1. amorphous tungsten-tellurium-selenium (20 at.% W, 17 at.% Te and 63 at.% Se): ML-DFT-r2SCAN (remark: a learned potential made the glass) zero-frequency dielectric constant 14.0
2. a-Ta-Si-Zr-Nb-O (cation ratio Ta:Si:Zr:Nb = 67:13:12:8): ML-DFT-r2SCAN (remark: a learned potential made the glass) zero-frequency dielectric constant 16.4